Learned estimates of DFT results for possibly hypothetical materials (not calculations)

ML-r2SCAN meta-GGA predicts that ZnSc6Sr2B [R-3m] has a wavelength of the dip in R(λ) of 490 nm.